Rough figures, taken from calculations and perturbed at random

## alpha-alumina (space group No. 167), Hf$_{\mathrm{Al}}$-Hf$_{\mathrm{Al}}$ associate
approximate DFT-HSE06 results
transition level above valence band (-1/-2): 7.72 eV

## monoclinic HfO2 (space group P21/c), La on Hf's site next to Ta on Hf's site
approximate DFT-HSE06 results
transition level above valence band (+1/0): 0.43 eV

## diamond cubic silicon (space group No. 227), Se$_{\mathrm{Si}}$-Bi$_{\mathrm{Si}}$ associate
approximate DFT-HSE06 results
transition level above valence band (+1/0): 0.41 eV

## w-aluminum nitride, As$_{\mathrm{N}}$
approximate DFT-HSE06 results
remark: As_N can rearrange into a lower defect
transition level above valence band (+2/+1): 0.61 eV

## IGZO (space group No. 10), W$_{\mathrm{In}}$-N$_{\mathrm{O}}$ associate, atomically ordered alloy
approximate DFT-HSE06 results
transition level above valence band (+2/+1): 1.92 eV

## hexagonal La2O3 (space group P-3m1), C on La's site
approximate DFT-HSE06 results
remark: a lower state of C_La(+2) may be missing; C_La can rearrange into a lower defect; the host may rearrange around C_La(+3)
transition level above valence band (+3/+2): 0.61 eV